Note: every value here is a machine-learned estimate of the named method's result; none was calculated or measured. Some random noise has been added.

Modelling the Zr<sub>Ge</sub>–Co<sub>i</sub> pair in diamond-cubic germanium (No. 227) with ML-estimated HSE06, one finds that the binding energy (positive if they attract) (between neutral defects) is about 1.68 eV.
In this work, the pair binding energy (positive means attraction) for neutral defects for a complex of a Bi dopant on a Si site and a Se dopant on a Si site in zinc blende Si0.5Ge0.5 (ordered alloy structure) at the ML-estimated HSE06 level is 0.1 eV.
Going by ML-estimated HSE06, the interstitial trapping energy (energy before capture minus energy after, neutral charge states throughout) for the Sb3V cluster in Si-I with an interstitial Na atom attached should be 1.7 eV.
Here the pair binding energy (neutral defects, > 0 is attractive) for the Na-H pair (Na_Si–H_Ge) in zinc blende Si0.5Ge0.5 (modeled as an ordered alloy) is given by ML-estimated HSE06 as 2.62 eV.
